ML-DFT (LDA) predicts that Ga$_{4}$Sb$_{3}$N (P$\bar{4}$3m) has a modulus of rigidity (G) of 29.2 GPa.
ML-r2SCAN+rVV10 gives CdBe$_{2}$TeSe$_{2}$ (Cmc2$_{1}$) a modulus of rigidity (G) of 33.1 GPa.
ML-r2SCAN+rVV10 gives BaSrO$_{2}$(O$_{2}$) (Cm) a modulus of rigidity (G) of 30.6 GPa.
ML-DFT-r2SCAN predicts that PdCo$_{3}$Al$_{3}$ (R$\bar{3}$m) has a modulus of rigidity (G) of 97 GPa.